Approximate values: calculated results with some random noise added.

Within approximate r2SCAN+rVV10 with HSE06 band edges, the conduction band step from the substrate to the film for the Al2O3(100) (C2/m)/MgF2(100) (P42/mnm) heterojunction comes to about -0.5 eV.
Going by approximate hybrid DFT (HSE06), the association energy (neutral pair from neutral constituents, positive = bound) for Ga at the Al position paired with F at the O position (Ga_Al–F_O) in alpha-aluminum oxide (R-3c) should be 1.2 eV.
Next is Cmcm SnSe(010) on Imma Zn2SnO4(001) [spinel (100)], where approximate r2SCAN+rVV10 with HSE06 band edges puts the valence band step from the substrate to the film at about 2.5 eV.
Turning to the Ru (10-12) grain boundary with O at interstitial site 1, the approximate DFT (r2SCAN) ΔE_seg per defect amounts to about -2.20 eV.
For the valence band step from the top layer to the bottom layer of Mo0.75W0.25Se2 on WTeSe (remark: this method failed a lab check: barrier for holes), approximate r2SCAN+rVV10 with HSE06 band edges yields 0.17 eV.
The predicted three-dimensional migration energy for vacancy-mediated Si diffusion on the Al sublattice in aluminum arsenide (-2 charge state), using approximate hybrid DFT (HSE06), is about 1.88 eV.
The approximate DFT (r2SCAN) valence band step from GaAs to In0.25Ga0.75As for the interface of In0.25Ga0.75As on GaAs(001) is 0.04 eV.
Property: (2+/+) double donor level below the conduction band; system: C on Si's site next to a vacancy of Si in β-Si3N4 (P63/m) (remark: C_Si–v_Si(+2) can rearrange into a lower defect; the host may rearrange around C_Si–v_Si(+2); C_Si–v_Si(+1) can rearrange into a lower defect; the host may rearrange around C_Si–v_Si(+1); C_Si–v_Si can rearrange into a lower defect); approximate hybrid DFT (HSE06) value: about 5.76 eV.
For the Sn-on-Si defect in atomic layer 4 (site 1, next to 4 Si atoms) of the Si/amorphous Zr0.50Si0.50 junction, sample 2, we find the approximate r2SCAN (Ansatz, on VASP's structure, spin orbit: False) segregation energy relative to the bulk to be 0.37 eV.
Applied to diffusion of interstitial Co in tetragonal STO (+2 charge state, unpaired electrons: 1) (remark: The search reached its limit of time before it had tried every likely hop, so a lower path is likelier than usual; If the spin changes on the way, to 3 unpaired electrons, the barrier in r2SCAN could be as low as 1.56 eV; If the spin changes on the way, to 3 unpaired electrons, the barrier in HSE06 could be as low as 1.48 eV), approximate hybrid DFT (HSE06) gives the three-dimensional migration energy as 1.6 eV.
Q: What is the approximate hybrid DFT (HSE06) association energy (neutral pair from neutral constituents, positive = bound) for substitutional Ge paired with substitutional As (Ge_Si–As_Si) in silicon? A: about 0.23 eV.
